Estimated by a model fitted to DFT

According to ML-HSE06, Al substituting for Hf directly beside the Sr-on-Hf substitution in monoclinic HfO2 (remark: shallow levels aren't counted) has a 0/-1 level relative to the VBM of 0.8 eV.